Surrogate-model predictions

Cr(110) in contact with ZnTiO3(0001); surrogate r2SCAN+rVV10 (remark: this method failed a lab check: a work of adhesion's change between two substrates); work of interfacial separation per unit area: 1.23 J/m^2